amorphous Lu51Ti36Hf13 oxide / ML-r²SCAN (remark: a learned potential made the glass) / static dielectric constant 19.4
BaS(100) covered by WC(10-10) / ML-r2SCAN+rVV10 (remark: this method failed a lab check) / work of separation 0.81 J/m²